ML estimates for possibly hypothetical materials (not simulated directly)

Crystal, Symmetry, Method, Plasma frequency [eV]
Sc₃Ti₄WTc₄Ru₄, Fm3̄m, ML-r²SCAN, 4.8
LaAuTi₂, F4̄3m, ML-r²SCAN, 2.6
Nb₄₈Si₁₅Ni₅P₃, Cm, ML-r²SCAN, 1.9
NaSrAu₂In₂, Pmn2₁, ML-r²SCAN, 3.7